Estimated by a model fitted to DFT

Calculations on Im-3m Ta(100) on P6/mmm LaGa2(0001) with ML-predicted r²SCAN+rVV10 yield a work of separation of 3.31 J/m².
Calculations on the Zn(0001)/TiSi2(001) (C54 structure) interface with ML-predicted r²SCAN+rVV10 (remark: this method has passed no lab check, and failed one on pairs that react) yield a work of separation of 1.88 J/m².
With ML-predicted r²SCAN+rVV10, we obtain for Fm-3m Pt(110) on Fm-3m Cu(111) a work of separation of 4 J/m².
Calculations on tetragonal YSi2(103) covered by Fe(110) with ML-predicted r²SCAN+rVV10 yield a work of separation of 3.35 J/m².